A fitted model's guesses for real and hypothetical materials (not calculations).

When hexagonal Y6Ge3AsIrAu2 [P6_3/mmc] is calculated with ML-r2SCAN, the ħω_p is 2.13 eV.

We ran ML-r2SCAN+rVV10 on La16Nd2YSi2Bi13 [Pm] and found that its ħω_p is 1.81 eV.

We ran ML-r2SCAN on tetragonal SrAuC [P-4] and found that its ħω_p is 2.93 eV.

We ran ML-r2SCAN on orthorhombic IrNi2In [Cmcm] and found that its ħω_p is 3.72 eV.

When orthorhombic Th2Au3Al5 [Cmc2_1] is calculated with ML-r2SCAN, the ħω_p (r²SCAN) is 2.54 eV.

When orthorhombic Sc5Zr5As6 [Amm2] is calculated with ML-r2SCAN+rVV10, the ħω_p is 2.32 eV.

When orthorhombic Y2Ir2Sn [Immm] is calculated with ML-r2SCAN, the ħω_p is 3.94 eV.

When Ti5Rh4 [I-43m] is calculated with ML-r2SCAN, the ħω_p is 2.06 eV.

When orthorhombic FeCo3Pt4 [Pmma] is calculated with ML-r2SCAN, the ħω_p is 5.25 eV.

We ran ML-r2SCAN on hexagonal Ta12Al3C8 [P6_3/mcm] and found that its ħω_p is 2.52 eV.

We ran ML-r2SCAN on orthorhombic Y3AsP2 [Pnma] and found that its ħω_p is 1.32 eV.

We ran ML-r2SCAN+rVV10 on tetragonal W5Se2 [I4/mmm] and found that its ħω_p is 3.51 eV.

We ran ML-r2SCAN on BaSrZr3Mn6Ge7 [Cm] and found that its ħω_p is 1.22 eV.

When monoclinic Sc8Zn3Pd8 [Cm] is calculated with ML-r2SCAN, the ħω_p is 2.92 eV.

We ran ML-r2SCAN on rhombohedral Ti2Al3V4Ga5N7 [R-3] and found that its ħω_p is 3.10 eV.

We ran ML-r2SCAN+rVV10 on triclinic CrNb2Se6 [P-1] and found that its ħω_p is 1.48 eV.

We ran ML-r2SCAN on orthorhombic ScZrNi10 [Pmmm] and found that its ħω_p is 4.01 eV.

We ran ML-r2SCAN on ErAgSn [P-62m] and found that its ħω_p is 1.66 eV.

We ran ML-r2SCAN on monoclinic NiPd2Zn2 [C2/m] and found that its ħω_p is 5.37 eV.

When tetragonal Cd2GaSnPt7 [P4/mmm] is calculated with ML-r2SCAN, the ħω_p is 4.53 eV.

When SrGaSn2 [C2/c] is calculated with ML-r2SCAN, the ħω_p is 3.57 eV.

We ran ML-r2SCAN on tetragonal CrCo2Ni9 [P4/mmm] and found that its ħω_p is 4.30 eV.

We ran ML-r2SCAN on Zr2Ti4AlSi3N2 [P21/m] and found that its ħω_p (r²SCAN) is 2.49 eV.

We ran ML-r2SCAN on cubic EuRh3N [Pm-3m] and found that its ħω_p is 3.89 eV.

When monoclinic YPd8Al2 [C2/m] is calculated with ML-r2SCAN, the ħω_p is 4.13 eV.

When monoclinic Ir6Pb4O10F15 [C2/c] is calculated with ML-r2SCAN, the ħω_p is 0.76 eV.

When hexagonal Zr9Ca4Ni [P6_3/mmc] is calculated with ML-r2SCAN, from the Fermi surface, the average plasma frequency is 1.73 eV.

When tetragonal La14Zn7Co31Ge21C2 [P-4m2] is calculated with ML-r2SCAN, the ħω_p is 1.75 eV.

When orthorhombic BaLaZn4In3 [Cmcm] is calculated with ML-r2SCAN, the ħω_p is 3.23 eV.

When tetragonal AlZn [P4/mmm] is calculated with ML-r2SCAN, the ħω_p is 9.91 eV.

When LaMnNi2 [P2/c] is calculated with ML-r2SCAN, the ħω_p is 2.41 eV.

We ran ML-r2SCAN on monoclinic TlIn8Pb2 [C2/m] and found that its ħω_p is 5.81 eV.